# Approximate values from a learned model for real and hypothetical materials (not calculations)

When a scandium antisite on the nitrogen site in monoclinic Y6Sc2GaN9 (#12) is calculated with ML-HSE06 (remark: further charges may be stable), the E(+/0) - E_VBM is 1.3 eV.